{"formula": "beryllium", "sg": "No. 194", "xc": "ML-r2SCAN", "elastic constant (C12) [GPa]": 28}
{"formula": "Er₃Co₁₃B₂", "sg": "No. 191", "xc": "ML-r2SCAN", "elastic constant (C12) [GPa]": 130}
{"formula": "PbTi₄S₈", "sg": "No. 166", "xc": "ML-r2SCAN", "elastic constant (C12) [GPa]": 26}
{"formula": "Ag₆TaAsS₈", "sg": "No. 115", "xc": "ML-r2SCAN+rVV10", "elastic constant (C12) [GPa]": 26}
{"formula": "Mg₃Sn₆P₈", "sg": "No. 212", "xc": "ML-r2SCAN", "elastic constant (C12) [GPa]": 30}
{"formula": "Ti₃NbZn₂N₂", "sg": "No. 156", "xc": "ML-r2SCAN", "elastic constant (C12) [GPa]": 91}
{"formula": "La₂Zr₂Sb₂N", "sg": "No. 139", "xc": "ML-r2SCAN", "elastic constant (C12) [GPa]": 67}
{"formula": "K₂SbPF₁₂", "sg": "No. 166", "xc": "ML-r2SCAN", "elastic constant (C12) [GPa]": 15}
{"formula": "Y2Pt2Al", "sg": "C2/c", "xc": "ML-r2SCAN", "elastic constant (C12) [GPa]": 89}
{"formula": "TiGeSO6", "sg": "P-31c", "xc": "ML-r2SCAN+U", "elastic constant (C12) [GPa]": 109}
{"formula": "Sr₃Zn₉Ga₇Au₃", "sg": "No. 107", "xc": "ML-r2SCAN", "elastic constant (C12) [GPa]": 40}
{"formula": "Ac3FeAlSe7", "sg": "P63", "xc": "ML-r2SCAN and HSE06", "elastic constant (C12) [GPa]": 32}
{"formula": "C₄H₇F₈NaO₃", "sg": "No. 2", "xc": "ML-r2SCAN+rVV10", "elastic constant (C12) [GPa]": 10}
{"formula": "Zn₄Co₃", "sg": "No. 166", "xc": "ML-r2SCAN", "elastic constant (C12) [GPa]": 99}
{"formula": "TlSr4Mn6O15", "sg": "Pm", "xc": "ML-r2SCAN+U", "elastic constant (C12) [GPa]": 97}
{"formula": "Al2GeSb2", "sg": "I41md", "xc": "ML-r2SCAN+rVV10", "elastic constant (C12) [GPa]": 28}
{"formula": "Y₂Rh₇P₄", "sg": "No. 31", "xc": "ML-r2SCAN", "elastic constant (C12) [GPa]": 144}
{"formula": "Ti₆FePt₁₅Rh₄", "sg": "No. 156", "xc": "ML-r2SCAN", "elastic constant (C12) [GPa]": 183}
{"formula": "TaV6Bi", "sg": "Amm2", "xc": "ML-r2SCAN", "elastic constant (C12) [GPa]": 104}
{"formula": "Ca₂MgAg₂", "sg": "No. 71", "xc": "ML-r2SCAN", "elastic constant (C12) [GPa]": 36}
{"formula": "SrAg2", "sg": "Imma", "xc": "ML-r2SCAN", "elastic constant (C12) [GPa]": 31}
{"formula": "Y₂MgIr₄Si₃", "sg": "No. 115", "xc": "ML-r2SCAN", "elastic constant (C12) [GPa]": 152}
{"formula": "BaPd₉As₅", "sg": "No. 8", "xc": "ML-r2SCAN", "elastic constant (C12) [GPa]": 99}
{"formula": "MnAu₃Sn₄", "sg": "No. 186", "xc": "ML-r2SCAN", "elastic constant (C12) [GPa]": 68}
{"formula": "Hf₂Fe₅Pd₄Pt₇", "sg": "No. 123", "xc": "ML-r2SCAN", "elastic constant (C12) [GPa]": 166}
{"formula": "Cs3In4Ag3As6O24", "sg": "P3", "xc": "ML-r2SCAN", "elastic constant (C12) [GPa]": 51}
{"formula": "Ba₆La₂₆Al₁₆Au₃", "sg": "No. 173", "xc": "ML-r2SCAN", "elastic constant (C12) [GPa]": 24}
{"formula": "Zr₄RhSi", "sg": "No. 97", "xc": "ML-r2SCAN", "elastic constant (C12) [GPa]": 112}
{"formula": "Zn₂GaAl₃O₈", "sg": "No. 148", "xc": "ML-r2SCAN+U", "elastic constant (C12) [GPa]": 150}
{"formula": "BaNiPdSn₂", "sg": "No. 119", "xc": "ML-r2SCAN", "elastic constant (C12) [GPa]": 33}
{"formula": "Ba₂ZnAl₇", "sg": "No. 115", "xc": "ML-r2SCAN", "elastic constant (C12) [GPa]": 31}
{"formula": "RaLaAgS₃", "sg": "No. 12", "xc": "ML-r2SCAN+rVV10", "elastic constant (C12) [GPa]": 36}